Approximate values: calculated results with some random noise added.

Checked the approximate DFT (r2SCAN) energy of segregation from the silicon interior to the interface for the Si-on-Si<sub>0.75</sub>Ge<sub>0.25</sub>(001) heterojunction with Bi incorporated on an interfacial Ge or Si lattice site (1.66×10¹⁴/cm²) (remark: the alloy is an ordered stand-in) and got -0.02 eV.
Checked the approximate DFT (r2SCAN) segregation energy from bulk Al<sub>0.25</sub>Ga<sub>0.75</sub>N for substitutional Si on the Al or Ga site at the Al<sub>0.25</sub>Ga<sub>0.75</sub>N/GaN(0001) heterointerface (2.85×10¹⁴/cm²) and got about 0.03 eV.
The approximate DFT (r2SCAN) functional places the segregation energy from bulk In<sub>0.25</sub>Ga<sub>0.75</sub>As for substitutional Al on the Ga or In site at the In<sub>0.25</sub>Ga<sub>0.75</sub>As/GaAs(001) heterointerface (0.78×10¹⁴/cm²) at about 0.01 eV.
What does approximate DFT (r2SCAN) give for the segregation energy from bulk AlAs of Be in place of Al or Ga at the interface of AlAs on GaAs(001) (1.56×10¹⁴ per cm²)? -0.3 eV.
